Machine-learning estimates, not calculations

- I-42m V3S(110) on I4/mmm Ba2PbO4(001): surrogate r2SCAN+rVV10 (remark: this method failed a lab check: work of separation) ideal work of separation (W_sep) 2.82 J/m2
- tetragonal ZrO2(100) on a SrS(100) substrate: surrogate r2SCAN+rVV10 ideal work of separation (W_sep) 0.69 J/m2
- LiO(11-20) on a Sc2Se3(001) substrate: surrogate r2SCAN+rVV10 ideal work of separation (W_sep) 1.36 J/m2
- tetragonal YSi2(001) on a ScS(100) substrate: surrogate r2SCAN+rVV10 ideal work of separation (W_sep) 1.21 J/m2
- SrSn(010) on a Pd3Sn(111) substrate: surrogate r2SCAN+rVV10 ideal work of separation (W_sep) 1.57 J/m2
- Pm-3m YZn(100) on Fm-3m LaMg3(100): surrogate r2SCAN+rVV10 ideal work of separation (W_sep) 2.14 J/m2
- R-3m NiCl2(0001) on Cmce LaOS(201): surrogate r2SCAN+rVV10 ideal work of separation (W_sep) 0.32 J/m2
- Na3P(10-10) on a Sr3V2O8(0001) substrate: surrogate r2SCAN+rVV10 ideal work of separation (W_sep) 0.71 J/m2
- β-W(110) on a ScAlN2(110) [wurtzite (10-10)] substrate: surrogate r2SCAN+rVV10 (remark: this method failed a lab check: work of separation) ideal work of separation (W_sep) 3.52 J/m2
- ZrS(001) on a Zr5Si3(10-10) substrate: surrogate r2SCAN+rVV10 ideal work of separation (W_sep) 2.24 J/m2
- Sn(100) on a TiO2(100) (P42/mnm) substrate: surrogate r2SCAN+rVV10 (remark: this method failed a lab check: work of separation) ideal work of separation (W_sep) 0.49 J/m2
- P-4m2 InGaSb2(100) [zincblende (110)] on Fd-3m La2Zr2O7(110): surrogate r2SCAN+rVV10 ideal work of separation (W_sep) 0.48 J/m2
- Cu(001) coating on Al-terminated AlB2(0001): surrogate r2SCAN+rVV10 (remark: this method has passed no lab check, and failed one on pairs that react) separation work 3.42 J/m2
- Pnma NiGe(101) on P63/mmc CaIn2P2(0001): surrogate r2SCAN+rVV10 (remark: this method failed a lab check: work of separation) ideal work of separation (W_sep) 2.19 J/m2
- Li(110) coating on LaScO3(010): surrogate r2SCAN+rVV10 (remark: this method failed a lab check: a work of adhesion's change between two substrates) separation work 1.91 J/m2
- RuB2(001) on a TiO2(101) (P42/mnm) substrate: surrogate r2SCAN+rVV10 (remark: this method failed a lab check: work of separation) ideal work of separation (W_sep) 2.15 J/m2